Rough figures, taken from calculations and perturbed at random.

System: interstitial F next to interstitial H in monoclinic HfO2 (P21/c) (remark: F_i–H_i can rearrange into a lower defect; F_i can rearrange into a lower defect); functional: approximate HSE06; association energy (isolated defects minus complex) for F_{i}^- + H_{i}^+ -> (F_{i}-H_{i})^0: 0.5 eV.
If approximate PBE0 is used for the complex formed by the F interstitial and an Al-on-Zr substitution in baddeleyite (zirconium oxide) (remark: Al_Zr–F_i(0) can rearrange into a lower defect; Al_Zr–F_i can rearrange into a lower defect; the host may rearrange around F_i(0); F_i can rearrange into a lower defect), the resulting association energy (isolated defects minus complex) for Al_{Zr}^0 + F_{i}^0 -> (Al_{Zr}-F_{i})^0 is about 1.68 eV.
Approximate HSE06 puts the association energy (isolated defects minus complex) for Be_{Ga}^+ + Zn_{Ga}^+ -> (Be_{Ga}-Zn_{Ga})^2+ for Be on Ga's site next to Zn on Ga's site in beta-Ga2O3 (C2/m) (remark: the host may rearrange around Be_Ga–Zn_Ga(+2)) at 0.36 eV.
Method: approximate r2SCAN; property: association energy (isolated defects minus complex) for Zr_{Sc}^+ + V_{O}^+ -> (Zr_{Sc}-V_{O})^2+; structure: the complex formed by an O vacancy and a Zr-on-Sc substitution in bixbyite scandium(III) oxide; value: about -0.5 eV.
Going by approximate HSE06, the association energy (isolated defects minus complex) for P_{Si}^+ + V_{N}^- -> (P_{Si}-V_{N})^0 for the complex formed by a N vacancy and a P-on-Si substitution in β-trisilicon tetranitride (P63/m) (remark: P_Si–v_N can rearrange into a lower defect) should be 2.32 eV.
We consider the complex formed by a substitutional Mg impurity and a substitutional As impurity in cubic diamond (carbon), for which the approximate r2SCAN association energy (isolated defects minus complex) for As_{C}^+ + Mg_{C}^0 -> (As_{C}-Mg_{C})^+ is about 2.6 eV.
For a system consisting of the complex formed by a Sn-on-Ga substitution and a N-on-As substitution in gallium monoarsenide, the approximate r2SCAN association energy (isolated defects minus complex) for N_{As}^0 + Sn_{Ga}^+ -> (N_{As}-Sn_{Ga})^+ is -0.14 eV.
The table lists the approximate HSE06 association energy (isolated defects minus complex) for Al_{Zr}^- + N_{O}^0 -> (Al_{Zr}-N_{O})^- for the complex formed by a N-on-O substitution and an Al-on-Zr substitution in hafnium zirconate (Pc, an ordered alloy) as about 0.1 eV.
The approximate r2SCAN result for the association energy (isolated defects minus complex) for Mn_{Ga}^0 + Zn_{Ga}^- -> (Mn_{Ga}-Zn_{Ga})^- of the complex formed by a Zn-on-Ga substitution and a Mn-on-Ga substitution in gallium mononitride is 0.3 eV.
With approximate r2SCAN, the association energy (isolated defects minus complex) for As_{B}^+ + C_{As}^- -> (As_{B}-C_{As})^0 for the complex formed by a C-on-As substitution and antisite As on the B sublattice in c-boron monoarsenide (remark: As_B–C_As(0) can rearrange into a lower defect; As_B–C_As can rearrange into a lower defect) is about 1.43 eV.
Density functional theory with approximate r2SCAN puts the association energy (isolated defects minus complex) for C_{O}^2+ + Hf_{Al}^+ -> (C_{O}-Hf_{Al})^3+ for the complex formed by a Hf-on-Al substitution and a C-on-O substitution in α-aluminium oxide at -0.32 eV.
Checked the approximate HSE06 association energy (isolated defects minus complex) for C_{O}^4+ + Mg_{Hf}^2- -> (C_{O}-Mg_{Hf})^2+ for the complex formed by a Mg-on-Hf substitution and a C-on-O substitution in monoclinic hafnium dioxide (P21/c) and got about 4.04 eV.
